# Properties predicted by machine learning for known or invented materials

ML-r2SCAN+rVV10 run on Bi2CrS4 [P63/mmc] finished: shear modulus = 14.6 GPa
ML-r2SCAN meta-GGA run on BeB12C2 [Imm2] finished: shear modulus = 227 GPa
ML-r2SCAN+rVV10 run on Ca4Zr3O10 [Pbca] finished: shear modulus = 81 GPa
ML-r2SCAN+rVV10 run on U2Be3Cd3Se9O3 [P-1] finished: shear modulus = 20.9 GPa
ML-r2SCAN+rVV10 run on K2CaCl4 [I4/mmm] finished: shear modulus = 9.8 GPa
ML-r2SCAN meta-GGA run on BaPdAsO6 [P312] finished: shear modulus = 40.4 GPa
ML-r2SCAN meta-GGA run on Sr5La3Cu4Si6Pd2 [Cm] finished: shear modulus = 29.9 GPa
ML-r2SCAN meta-GGA run on LaPd6Cu6 [Immm] finished: shear modulus = 47.7 GPa
ML-r2SCAN meta-GGA run on Cs2Rb2HfSi6GeO18 [C2/c] finished: shear modulus = 36.4 GPa
ML-r2SCAN meta-GGA run on Sc6IrPd5 [Cmmm] finished: shear modulus = 40.7 GPa
ML-r2SCAN+rVV10 run on Sr2TiZn2Sb3 [Fm-3m] finished: shear modulus = 22.5 GPa
ML-r2SCAN meta-GGA run on CrZn6 [Fm-3m] finished: shear modulus = 47.1 GPa
ML-r2SCAN meta-GGA run on Pb2Nb3O10 [C2/m] finished: shear modulus = 64 GPa
ML-r2SCAN meta-GGA run on K3La7Ge3C27 [Pc] finished: shear modulus = 44.6 GPa
ML-HSE06 hybrid DFT run on LiBC [R3m] finished: shear modulus = 144 GPa
ML-r2SCAN+U run on AlFe2O5 [Cmcm] finished: shear modulus = 80 GPa